Predictions of a model fitted to DFT for known or invented materials (not simulated directly).

RhRu on amorphous HfO2 with 2 O/nm² between them; ML-r²SCAN (remark: a learned potential made the glass); unrelaxed work of separation 2.0 J/m²
amorphous Si76Ba24 oxide; ML-r2SCAN with HSE06's shift (remark: a learned potential made the glass; this method failed a lab check); predicted Tauc gap 6.3 eV
Ba5SrBe2Si4O16 in C2/m; ML-r²SCAN; predicted band gap 5.4 eV
C6H9ClN4O5 in P-1, Si on N's site, in the growth that favours it most; ML-r2SCAN with HSE06 band edges (remark: further charges may be stable); formation energy with Fermi level in mid gap 5.1 eV
Ba3SiSn2O9 in Pmm2; ML-r²SCAN; hole mass 2.4 m_e
La5Si3P in P63/mcm; ML-r²SCAN; plasma frequency 0.6 eV
Li3OF in Pm-3m; ML-r²SCAN; hole mass 1.6 m_e
YPdTl in P-62m; ML-r²SCAN; bulk modulus 93 GPa
YAl3N4 in Pmn21; ML-r²SCAN; static dielectric constant 11
a-Ge20Y14.7Sr3O56.7N5.6; ML-r²SCAN (remark: a learned potential made the glass); formation energy -2.7 eV/atom
beryllium tantalum nitride BeTa2N4 in Cmcm; ML-r²SCAN; static dielectric constant 108
Ti2Ga on BP (001); ML-r²SCAN; interface energy 0.9 J/m²
strontium indium oxide Sr2In2O7 in Imma; ML-r²SCAN; static dielectric constant 15
Pt-Cu compound Pt2Cu13 in P-1, (1-21) facet; ML-r²SCAN; work function 4.9 eV
Re(0001) on C(111) (diamond structure); ML-r2SCAN+rVV10 (remark: this method failed a lab check); work of separation 2.6 J/m²
CaTiTeO6 in P312, substitutional manganese on the titanium site; ML-HSE (remark: further charges may be stable); transition level above valence band (+1/0) 0.6 eV